Estimates, from a fitted model

For each compound: ML-estimated thermal conductivity [W/(m K)]; ML-estimated Debye temperature Θ_D [K]; ML-estimated bulk modulus B [GPa]
CdSiSb2 | 4.68, 223, 56
Na2Cu2Ir4O11 | 4.90, 368, 177
Ir0.392Os0.588Sb0.9Zr1.12 | 5.8, 254, 167
BaH₂S₂ [No. 164] | 2.63, 198, 19.9
KHoSe₂ | 2.80, 237, 40.4
Mn3Ge2S6 [P-31c] | 2.42, 264, 43.6
CuTi₁.₅₁Sn₀.₄₉S₄ | 0.91, 325, 74
Zn₀.₈₄Be₀.₀₄Mg₀.₁₁₂₈Ba₀.₀₀₇₂Se | 3.17, 270, 64
YNi₂As₂ | 19.7, 334, 112
BiS₃ | 1.45, 196, 29.2
ZnS0.05Sb0.95 | 2.63, 241, 56
Rb6CoS4 | 0.91, 168, 21.3
Lu₂Se₃ | 3.08, 216, 55
CdHfAs2 [I-42d] | 3.03, 204, 71
MoSe₁.₈₂Ir₀.₀₉₆Rh₀.₀₆₄ | 3.60, 258, 73
Tl9Fe2Sb3Te2Se9 | 0.349, 137, 28.1